{"formula": "LiInS2", "sg": "Iba2", "case": "interstitial In", "xc": "ML-r2SCAN with HSE06 band edges", "remark": "further charges may be stable", "transition level above valence band (+1/0) [eV]": 2.8}
{"formula": "NaTiOF₃", "sg": "#36", "case": "V_{F} defect", "xc": "ML-DD-RSH-CAM", "remark": "further charges may be stable", "transition level above valence band (+1/0) [eV]": 5.7}
{"formula": "Li₈Ta₂O₉", "sg": "#2", "case": "Dy_{Li} defect", "xc": "ML-hybrid DFT (HSE06)", "remark": "further charges may be stable; 4f levels left out", "transition level above valence band (+1/0) [eV]": 5.1}
{"formula": "HgMg3Se4", "sg": "Pmn21", "case": "Se on Mg's site", "xc": "ML-r2SCAN+rVV10 with HSE06 band edges", "remark": "further charges may be stable", "transition level above valence band (+1/0) [eV]": 0.8}